ML estimates for possibly hypothetical materials.

With ML-HSE06, we obtain for Cs$_{5}$Li$_{2}$PuAuO$_{5}$ [Cmc2$_{1}$] a predicted band gap of 1.72 eV.